Estimated by a model fitted to DFT

zircon-type ZrSiO4, Ga at a site normally held by Zr adjacent to an extra Ni atom between lattice sites | estimated HSE06 | binding energy (positive if they attract) (between neutral defects) 4.05 eV
hexagonal BN, nearest-neighbor pair of a Li_i interstitial and C at a N site | ML-HSE06 | Fermi-level-dependent binding energy at the valence band's top 0.15 eV
wurtzite AlN, first-neighbour pair formed by one Mg atom in place of a host Al atom and one N atom in an interstitial position | ML-HSE06 | pair binding energy (Mg_Al(0) + N_i(+1) → Mg_Al–N_i(+1)) 1.46 eV
quartz (SiO2) (P3221), complex of an extra, interstitial hydrogen atom and a Li_i interstitial | ML-HSE06 | binding energy, neutral complex from neutral partners 4.66 eV
monoclinic HfO2, complex of an arsenic atom occupying an oxygen site and zirconium on the hafnium site | ML-predicted HSE06 | binding energy (Fermi level at mid-gap) 0.09 eV
hafnon, HfSiO4, Al occupying one Hf site immediately neighbouring an empty Si lattice site | ML-estimated HSE06 | association energy for Al_Hf(+1) + v_Si(0) → Al_Hf–v_Si(+1) 1.51 eV
β-Ga2O3, Ca on Ga's site next to Mo on Ga's site | estimated HSE06 | energy gain upon Ca_Ga(-1) + Mo_Ga(0) → Ca_Ga–Mo_Ga(-1) 0.06 eV
monoclinic ZrO2, nearest-neighbour configuration of an interstitial H atom and the Lu-on-Zr substitution | estimated HSE06 | charge-neutral pair binding energy 4.86 eV